Formula & Space group & Case & Method & Remark & Result \\
\hline
Ti$_4$MoNi$_3$ & Pmmm, No. 47 & - & ML-DFT-r2SCAN & - & plasma frequency 3.60 eV \\
Na$_9$Ca$_3$W$_4$N$_{13}$ & Pmn2$_1$, No. 31 & - & ML-r2SCANh & - & static permittivity 8.8 \\
CoAl deposited on β-Ga$_2$O$_3$(100) & - & - & ML-DFT-r2SCAN & - & interface energy -1.59 J/m² \\
amorphous Ge–As–Se–S (42 at.% Ge, 20 at.% As, 26 at.% Se and 12 at.% S) & - & - & ML-r2SCAN+D3 & a learned potential made the glass & formation energy -0.06 eV/atom \\
zinc metasilicate (ZnSiO$_3$) & R$\bar{3}$, No. 148 & Zn hopping between interstitial positions, ion charge: 2, path: the easiest & ML-r2SCAN on a learned potential's paths & - & migration barrier 1.20 eV \\
In$_{0.25}$Al$_{0.75}$As$_{0.8125}$Sb$_{0.1875}$/In$_{0.875}$Ga$_{0.125}$As$_{0.6875}$P$_{0.3125}$ heterojunction, pseudomorphic on AlAs$_{0.5625}$Sb$_{0.4375}$(001) & - & - & ML-HSE06 + SOC & this method failed a lab check & hole barrier from the first layer into the second -0.08 eV \\
Sr$_3$GaN$_3$ & P6$_3$/m, No. 176 & - & ML-r2SCAN+rVV10 & - & energy of formation -0.84 eV per atom \\
Cd2P2O7 & C2/m & - & ML-DFT-r2SCAN & - & predicted band gap 3.75 eV \\
Mg$_2$Zn$_2$TeSe$_3$ & C2, No. 5 & (201) facet, from the bulk band edges & ML-r2SCAN+rVV10 & - & ionization potential 6.11 eV \\
OsSbS & Pbca, No. 61 & - & ML-r2SCAN+rVV10 & - & bulk modulus 168 GPa \\
Pt(100)/PdSe$_2$ monolayer contact & - & - & ML-r2SCAN+rVV10 & - & unrelaxed work of separation 2.27 J/m² \\
HfIn & Pm$\bar{3}$m, No. 221 & - & ML-DFT-r2SCAN & - & plasma frequency 5.60 eV \\